Estimated by a model fitted to DFT

surrogate r2SCAN+rVV10 predicts that a monoclinic ZrTe3(001)/orthorhombic TiB(001) stack has a work of separation (WoS) of 1.81 J/m2.

surrogate r2SCAN+rVV10 gives a film of Cr(110) on orthorhombic perovskite-type LaInO3(100) (remark: this method failed a lab check: a work of adhesion's change between two substrates) an interfacial cleavage energy of 2.83 J/m2.

surrogate r2SCAN+rVV10 gives a hexagonal NbN(10-10)/hexagonal YB2(11-20) stack a work of separation (WoS) of 2.22 J/m2.

surrogate r2SCAN+rVV10 predicts that a cubic LaMg(100)/cubic V(110) stack has a work of separation (WoS) of 2.59 J/m2.

surrogate r2SCAN+rVV10 predicts that a film of Sn(100) on Pd-terminated delafossite-type PdCoO2(0001) (remark: this method has passed no lab check, and failed one on pairs that react) has an interfacial cleavage energy of 3.87 J/m2.

surrogate r2SCAN+rVV10 gives a hexagonal PdTe(0001)/tetragonal MoO2(001) stack a work of separation (WoS) of 1.47 J/m2.

surrogate r2SCAN+rVV10 predicts that P42/mnm IrO2(100) on P6/mmm LaGa2(0001) has a work of separation (WoS) of 4.93 J/m2.

surrogate r2SCAN+rVV10 predicts that a cubic Rh(111)/rhombohedral Bi2Se3(0001) stack (remark: this method failed a lab check: work of separation) has a work of separation (WoS) of 1.49 J/m2.

surrogate r2SCAN+rVV10 predicts that a hexagonal Ti2GaN(0001)/tetragonal Y2BiO2(103) stack has a work of separation (WoS) of 2.69 J/m2.

surrogate r2SCAN+rVV10 gives a tetragonal WB(112)/cubic NbIr3(100) stack a work of separation (WoS) of 5.21 J/m2.

surrogate r2SCAN+rVV10 gives a tetragonal Ta3B2(110)/tetragonal In(101) stack a work of separation (WoS) of 3.08 J/m2.

surrogate r2SCAN+rVV10 gives a cubic YMg(100)/cubic Pt(100) stack a work of separation (WoS) of 4.95 J/m2.